Estimates, from a fitted model

# ML-estimated band gap energy [eV]; ML-estimated Debye characteristic temperature [K]; ML-estimated thermal conductivity λ [W/(m K)]; ML-estimated shear modulus [gigapascals]; ML-estimated volume per atom [Å³]
CdSi₂ 0.90, 344, 17.7, 33, 20.5
KGdSiS₄ 3.72, 242, 1.29, 16, 24.7
NaGaSnS4 2.78, 211, 1.63, 11, 25.2
Na₃SF 4.23, 427, 3.24, 26, 17.33
B₂Sr₄Se₆O₂₁ 4.90, 323, 1.51, 24, 14.40
As₁.₉GeSb₀.₁Zn 1.03, 318, 6.7, 40, 22.8
Tl₅In₃SnAs₂S₁₂ 2.05, 168, 0.471, 13, 26.1
WAuI7 1.16, 102, 0.66, 7.4, 36.8
Hg₂.₁₃Pb₀.₈₇AsS₄Br 2.23, 161, 0.406, 14, 25.0
Cd₀.₉₉Fe₀.₀₁S 2.50, 216, 10.7, 17, 25.0
K0.25Cs0.75SnSb 0.51, 154, 0.82, 11, 39.6
cubic Be₀.₉Mn₀.₁Te (space group F4̄3m, no. 216) 2.43, 291, 9.9, 34, 22.8
orthorhombic Cs₃PSe₄ (space group Pnma, no. 62) 2.70, 117, 0.56, 5.6, 38.0
KFe₅O₈ 1.96, 499, 5.6, 53, 11.91
Ba₃Fe₄V₆O₂₄ 1.65, 373, 2.57, 35, 14.18
Li₀.₀₅Na₀.₉₅ScSe₂O₆ 5.46, 344, 1.98, 24, 14.39